## interface of AlGaSb (81.25% Al) with In₀.₈₁₂₅Al₀.₁₈₇₅As₀.₈₁₂₅Sb₀.₁₈₇₅, pseudomorphic on AlAs₀.₃₇₅Sb₀.₆₂₅(001)
ML-HSE06+SOC results
remark: this method failed a lab check
electron barrier from the first layer into the second: -0.9 eV

## Ge₃₁Si₃₇Te₃₂ glass (at.%)
ML-r2SCAN with HSE06's shift results
remark: a learned potential made the glass; this method failed a lab check
predicted Tauc gap: 0.7 eV

## ScF₃ in Pm3̄m, W replacing Sc
ML-HSE06 results
remark: further charges may be stable
transition level above valence band (0/-1): 7.7 eV

## InZrZn2 in P4/mmm
ML-r2SCAN results
shear modulus: 64 GPa

## P21/m TiS3(001) on F-43m GaSb(110)
ML-r2SCAN+rVV10 results
remark: this method failed a lab check
work of separation: 0.2 J/m²

## CaBe₈N₆ in I4/mmm
ML-r2SCAN results
electron effective mass: 0.6 m_e

## Fe₆Ga₂B in P6̄2m
ML-r2SCAN results
resistivity at 300 K: 21 μΩ cm

## Mg₃Zr₂₁Bi₇Te in P4₂/n, (210)-oriented surface
ML-r2SCAN results
work function: 3.6 eV

## Si₀.₉₆B₀.₀₄O₀.₃₈N₁.₀₇ glass
ML-r2SCAN with HSE06's shift results
remark: a learned potential made the glass; this method failed a lab check
predicted Tauc gap: 4.7 eV

## Ag₂La₂HfS₆ in P3̄1m
ML-r2SCAN results
hole mass: 0.8 m_e

## film of In(101) on O-terminated PdCoO₂(0001)
ML-r2SCAN+rVV10 results
remark: this method failed a lab check
work of separation: 2.5 J/m²

## LaHfLi2O2S2 in P4mm
ML-HSE06 results
predicted band gap: 0.5 eV